Predictions of a model fitted to DFT for materials that may not exist (not simulated directly)

We ran ML-r2SCAN shifted to the HSE06 gap on Cs<sub>2</sub>O<sub>6</sub>P<sub>2</sub>Sr (R-3m) and found that its onset of direct absorption at 10 per μm is 7.29 eV. We ran ML-DFT (r2SCAN) on Pt<sub>3</sub>SiY<sub>4</sub> (Pmm2) and found that its transverse sound speed is 1.90 km/s. We ran ML-r2SCAN+U on GaMoO<sub>6</sub>Sr<sub>2</sub>(101) (I4/mmm) and found that its predicted gap at face is 0.85 eV. When Th2Pa2O9 (P-3m1) is calculated with ML-DFT (r2SCAN), the electron density of states mass is 12.6 m_e. When Y7Pd2Pt2 (R3) is calculated with ML-DFT (r2SCAN), the reflectance (550 nm) is 52.5 %. We ran ML-r2SCAN+rVV10 on AsB<sub>6</sub>P<sub>5</sub> (P3m1) and found that its hole mass (along c) is 0.63 m_e. We ran ML-r2SCAN+rVV10 on As<sub>6</sub>Bi<sub>3</sub>S<sub>6</sub>Si<sub>7</sub> (P-1) and found that its vibrational free energy (600 K) is -132 meV/atom. We ran ML-r2SCAN+U shifted to the HSE06 gap on F<sub>7</sub>KNiSr (P2<sub>1</sub>/c) and found that its predicted onset above band gap is 0.082 eV.